Learned estimates of DFT results for possibly hypothetical materials

We ran ML-HSE06 on non-crystalline Si0.66Y0.3La0.04O1.83 (remark: a learned potential made the glass) and found that its predicted bandgap with tail states is 5.84 eV.